1. hexagonal germanium dichloride (GeCl2) (P6_3mc): ML-r2SCAN and r2SCAN+rVV10 static relative permittivity 39.3
2. monoclinic lithium nickel oxide (LiNiO2) (Cc): ML-r2SCAN+U and HSE06 static relative permittivity 12.8
3. monoclinic As2Ce4Mn3O12 (P2/m): ML-r2SCAN and HSE06 static relative permittivity 23.6
4. tetragonal Br4OTl2 (I4/mmm): ML-HSEsol static relative permittivity 17.7